Values estimated by a neural network for possibly hypothetical materials (not calculations):

Calculations on Ca5Zn55Ag2Au3 intermetallic in P-1, #2 with ML-HSE06 yield a predicted bandgap of 0.00 eV.